Within ML-r2SCAN meta-GGA, zirconium lanthanum silicon oxide glass (Zr0.46La0.44Si0.1O1.78) (remark: a learned potential made the glass) is found to have a static dielectric constant of 22.5.

the Sr5P3H (10-10) surface (P63/mcm) (from the bulk band edges) was studied in ML-HSE06 hybrid DFT, where its ionization energy equals 4.16 eV.

amorphous Si94Mg6 oxynitride with 28% N was studied in ML-r²SCAN with HSE06's shift (remark: a learned potential made the glass; this method failed a lab check), where its estimated Tauc gap equals 5.57 eV.

the Au7Pd5 (130) surface (Imm2) was studied in an ML model of the study of adsorption in HSE06+D4 (starting from r²SCAN's structures), where its adsorption energy of H by HSE06+D4 equals -0.66 eV.

The point defect N_As in aktashite (Hg3Cu6As4S12) was studied in ML-HSE06 hybrid DFT (remark: further charges may be stable), where its transition level above valence band (0/-1) equals 0.62 eV.

indium zinc magnesium oxide glass (In0.38Zn0.36Mg0.26O1.19) was studied in ML-r²SCAN+rVV10 (remark: a learned potential made the glass), where its Young's modulus equals 106 GPa.

Pt24AgBa7O48 (Cmmm) was studied in ML-r2SCAN meta-GGA, where its estimated band gap equals 0.00 eV.

KF(100) (Fm-3m)/MgTiO3(10-14) (R-3) was studied in ML-r²SCAN+rVV10 with HSE06 band edges, where its valence offset (film less substrate) equals -1.40 eV.